ML estimates for possibly hypothetical materials (not calculations):

formula, theory, density [g/cm³]
amorphous Ge90Sr10 oxide, an ML model of a learned potential, 3.4
a-Te₀.₄₈Ge₀.₃Si₀.₁₇Ga₀.₀₅, an ML model of a learned potential, 4.8